Estimates for ideal, clean interfaces

With surrogate r2SCAN+rVV10, we obtain for orthorhombic Cu$_3$Al(021)/orthorhombic Ca$_2$Ga$_2$O$_5$(110) (remark: this method failed a lab check: work of separation) an ideal work of separation (W$_{sep}$) of 1.38 J/m2.
With surrogate r2SCAN+rVV10, we obtain for hexagonal TaGe$_2$(0001)/orthorhombic Cu$_3$Al(100) an ideal work of separation (W$_{sep}$) of 2.89 J/m2.
Calculations on P6/mmm YB2(10-11) on P63/mmc Ti3Al(0001) with surrogate r2SCAN+rVV10 yield an ideal work of separation (W$_{sep}$) of 3.45 J/m2.
With surrogate r2SCAN+rVV10, we obtain for tetragonal NbTe$_4$(100)/tetragonal Pt$_2$Si(101) an ideal work of separation (W$_{sep}$) of 1.2 J/m2.
With surrogate r2SCAN+rVV10, we obtain for rhombohedral Ti$_5$Al$_2$C$_3$(0001)/cubic Li$_2$Te(111) (remark: this method failed a lab check: work of separation) an ideal work of separation (W$_{sep}$) of 1.17 J/m2.
With surrogate r2SCAN+rVV10, we obtain for cubic YRh$_2$(100)/trigonal CaI$_2$(0001) (remark: this method failed a lab check: work of separation) an ideal work of separation (W$_{sep}$) of 0.55 J/m2.
With surrogate r2SCAN+rVV10, we obtain for the interface between Ca(001) and Ta-terminated Ta$_2$AlC(0001) (remark: this method has passed no lab check, and failed one on pairs that react) a separation work of 2.2 J/m2.
Calculations on the interface between Zr(0001) and rutile-type GeO$_2$(100) with surrogate r2SCAN+rVV10 (remark: this method failed a lab check: a work of adhesion's change between two substrates) yield a separation work of 5.59 J/m2.